Calculated results with some random noise added

Within approximate HSE06, the 1NN complex of one N atom in place of a host O atom with the Si-on-Al substitution in rhombohedral LaAlO3 (remark: N_O–Si_Al(+5) may not be converged) is found to have a ε(+5/+4) referenced to the valence band edge of -0.12 eV.
Within approximate r2SCAN, Sb on the Si site paired with a Si vacancy carrying total charge +1 in 3C-SiC (unpaired electrons: 2) is found to have a long-range migration barrier (in all three dimensions) of 5.5 eV.
Diffusing Pt interstitials carrying total charge +2 in In2O3 in Ia-3 (bixbyite) was studied in approximate r2SCAN (remark: r2SCAN's barrier changed by +0.32 eV from the smaller supercell to the larger, so it may not be converged in the cell's size), where its long-range migration barrier (in all three dimensions) equals 1.36 eV.
Within approximate HSE06, the Bi_Si-P_Si pair in diamond cubic Si in Fd-3m is found to have a ε(+2/+1) − E_V of 0.74 eV.
Within approximate HSE06, P migration by the vacancy mechanism in GaN in P63mc (wurtzite, on N's site, paired with a vacancy of N, charge +1) is found to have a rate-limiting migration barrier (in all three dimensions) of 4.84 eV.
Within approximate r2SCAN, K atom at an interstitial site with charge +1 in YOF (rhombohedral) is found to have an energy barrier for diffusion (excluding formation) (within the (0 0 1) plane) of 2.24 eV.
Within approximate HSE06, substitutional sulfur on the oxygen sublattice next to a gallium vacancy in beta-Ga2O3 in C2/m (remark: S_O–v_Ga can rearrange into a lower defect) is found to have a transition level for -1/-3 relative to the VBM of 3.13 eV.
Within approximate HSE06, Y in place of one Hf atom beside Ti substituting for Hf in ferroelectric orthorhombic HfO2 (remark: the host may rearrange around Ti_Hf–Y_Hf(+1)) is found to have a thermodynamic charge transition level (+1/0) from the valence band of 0.8 eV.
The first-neighbour pair formed by the Y_Hf substitutional defect and a single B atom replacing Si in hafnon, HfSiO4 was studied in approximate HSE06, where its E_C − ε(-1/-2) equals 6.13 eV.
Within approximate HSE06, the Al_Sn-Al_Sn pair in cassiterite (SnO2) is found to have an energy lowering upon pairing, Al_Sn(-1) + Al_Sn(-1) → Al_Sn–Al_Sn(-2) of -0.41 eV.
Si substituting for B next to an extra, interstitial H atom in hexagonal BN was studied in approximate HSE06, where its binding energy associated with Si_B(+1) + H_i(-1) → Si_B–H_i(0) equals 2.96 eV.
Y replacing a Hf atom next to the O vacancy in HfZrO4 in Pc (an ordered alloy) was studied in approximate HSE06, where its binding energy (Fermi level at mid-gap) equals 0.78 eV.
An interstitial H atom adjacent to an extra H atom between lattice sites in cuprite Cu2O was studied in approximate HSE06, where its binding energy (positive if they attract) (H_i(0) + H_i(+1) → H_i–H_i(+1)) equals 0.45 eV.
A Ga_Ti substitution paired with a H atom at an interstitial site in rutile TiO2 in P42/mnm was studied in approximate HSE06 (remark: sensitive to the host's soft mode), where its E_B (neutral) equals 3.14 eV.
The +4 state of the Hf interstitial in YF3 (orthorhombic) was studied in approximate r2SCAN (remark: The lowest form's or the saddle's largest moves, in the smaller cell and then in HSE06, add up to over 0.8 Å, so HSE06's value is less sure), where its migration energy (along [0 1 0]) equals 2.05 eV.
The nearest-neighbour pair of substitutional Si on the Zr site and Ga substituting for Zr in baddeleyite (ZrO2) was studied in approximate HSE06, where its binding energy of the neutral pair equals 1.15 eV.
Al on the Si site next to a N vacancy in β-Si3N4 was studied in approximate HSE06, where its binding energy of the +2 complex equals 2.1 eV.
Within approximate HSE06, the Sn_Ga-V_In complex in InGaZnO4 in P2/m (an ordered alloy) (remark: Sn_Ga–v_In(+2) can rearrange into a lower defect; the host may rearrange around Sn_Ga–v_In(+2); a lower state of Sn_Ga–v_In(+2) may be missing; Sn_Ga–v_In can rearrange into a lower defect; the host may rearrange around v_In(0)) is found to have a binding energy when E_F lies at the valence band's top of 0.72 eV.
Within approximate HSE06, interstitially diffusing Ge with charge 0 in α-Al2O3 is found to have a migration barrier (within the (0 0 1) plane) of 1.6 eV.
Within approximate r2SCAN, aluminum migration by the interstitial mechanism in InGaAs2 in P-4m2 (ordered zinc-blende, charge +3) is found to have a migration enthalpy (within the (0 0 1) plane) of 0.96 eV.
Within approximate HSE06, Ga on interstitial sites with charge +1 in germanium is found to have a hopping barrier for long-range diffusion (in all three dimensions) of 1.02 eV.
Nitrogen at an oxygen site in argutite (GeO2) was studied in approximate HSE06, where its transition level above valence band (0/-1) equals 2.19 eV.
Within approximate r2SCAN, Ru(i) in charge state +1 in wurtzite AlN (unpaired electrons: 1) (remark: r2SCAN's barrier changed by +0.38 eV from the smaller supercell to the larger, so it may not be converged in the cell's size; The lowest form's or the saddle's largest moves, in the smaller cell and then in HSE06, add up to over 0.8 Å, so HSE06's value is less sure) is found to have a migration enthalpy (within the (0 0 1) plane) of 1.49 eV.
Sn on the Ga sublattice and Ga occupying one As site side by side in zinc-blende GaAs was studied in approximate HSE06 (remark: Ga_As–Sn_Ga(+1) can rearrange into a lower defect; Ga_As–Sn_Ga(0) can rearrange into a lower defect), where its transition level above valence band (+1/0) equals 0.08 eV.
The -2 state of the Cd_Ca–V_Ca complex in CaF2 in Fm-3m (fluorite-type) was studied in approximate r2SCAN, where its kinetic barrier to long-range diffusion (in all three dimensions) equals 1.86 eV.
Zr on the Ga site paired with a Ga vacancy [-2] in zinc-blende GaSb was studied in approximate r2SCAN, where its migration energy (at least along [1 2 -1]) equals 1.64 eV.
Within approximate HSE06, the Se_S-V_Mo complex in bulk 2H-MoS2 is found to have a binding energy, neutral complex from neutral partners of -0.16 eV.
Al on the Si sublattice in the first coordination shell of the Sn-on-Si substitution in alpha-quartz SiO2 in P3221 was studied in approximate HSE06, where its neutral-state association energy equals -0.3 eV.
Within approximate HSE06, N on the O sublattice and a vacancy left by a missing Sc atom on neighbouring sites in cubic Sc2O3 in Ia-3 is found to have a binding energy (positive if they attract) (N_O(+2) + v_Sc(0) → N_O–v_Sc(+2)) of 5.5 eV.
Re_Ni + V_Ni complex in fcc Ni was studied in approximate r2SCAN, where its hopping barrier for long-range diffusion (in all three dimensions) equals 1.78 eV.
Within approximate HSE06, the Na_Zn-V_Zn complex in wurtzite ZnO (remark: a level of Na_Zn may be missing) is found to have a binding energy (attraction positive) for Na_Zn(-1) + v_Zn(-1) → Na_Zn–v_Zn(-2) of -0.16 eV.
Within approximate HSE06, a vacancy of C next to a vacancy of C in C in Fd-3m is found to have a binding energy of the -2 complex of 2.8 eV.